Estimates, from a fitted model

For each compound: ML-estimated mean atomic volume [Å^3]; ML-estimated Young's modulus [GPa]; ML-estimated heat of formation [eV/atom]; ML-estimated room-temperature thermal conductivity [W/(cm K)]; ML-estimated compression modulus [gigapascals]
Mn1 O8 Sr2 V2, 14.50 87 -2.81 0.0198 78
Ba3 Mg1 Pr6 Se13, 28.0 70 -2.17 0.0086 53
Ag1 Ba1 La1 O3, 18.98 86 -2.57 0.0152 77
Cu2Pt3O8, 11.25 126 -0.67 0.087 140
Eu3 H3 O6 Pr1, 13.33 92 -2.65 0.0260 74
Eu2 P8 Si5 (space group Pmn2_1), 20.8 91 -0.64 0.0452 57
As3 K1 O9 Zn1, 14.31 71 -1.63 0.0241 50
Ge1 Ni2 Sc5, 19.03 107 -0.63 0.0266 80
Bi1 O4 Rb3, 21.3 35.2 -1.46 0.0124 34
O24 Rb4 Se3 V6, 15.47 49.5 -1.98 0.0143 36
As1 Co2 I1, 19.01 60 -0.19 0.115 50
Li0.09Zn0.91O, 11.96 109 -1.83 0.141 130
Gd1 Pd2 Si1, 17.58 105 -0.97 0.107 120
In1 Mg2 Na1 Te4, 32.3 26.3 -0.83 0.0101 27
Sr3Mo2P4O20, 13.47 84 -2.70 0.0219 65
SrMn1.4Ru0.6Ge2, 19.69 114 -0.48 0.0270 72
Cl1 I1 N1 P1, 27.7 15.0 -0.40 0.0171 11
BPd, 10.32 193 -0.20 0.395 210
Ba1 N4 Ni2 Zn4, 13.89 139 -0.32 0.086 100
Cr1 N1 Pt1, 11.62 240 -0.40 0.124 230
Br3 Mo1 O12 Ta3 Te3, 17.71 68 -1.93 0.0148 43
F6 Mg1 Tb1, 14.12 92 -3.92 0.0386 57
Fe6 In6 Y1, 17.57 124 -0.13 0.083 90
Cu3 O18 Ti6 Tl2, 10.83 193 -2.36 0.0225 170
CoCu4PClO3, 13.49 70 -1.02 0.0127 80
Ag2 Cu1 O4 Pb1, 14.14 50 -0.59 0.0178 100
Ni4 Sc11, 20.3 62 -0.32 0.0225 72
In1 K1, 36.3 20.1 -0.22 0.0128 17
N2 S1 Se2 Y4, 21.8 102 -2.14 0.0353 74
Fe1 Mg1, 16.09 101 0.06 0.246 72
Li1 O7 Sc1 V2, 12.89 92 -2.75 0.0290 67
As7 B1 Br1 S7 Te1, 25.2 24.2 -0.22 0.0084 17